Estimated by a model fitted to DFT

crystal, method, remark, work of separation [J m-2]
Pnma NiGe(101) on P-3m1 ThCu2P2(0001), ML-estimated r²SCAN+rVV10, this method failed a lab check: work of separation, 1.87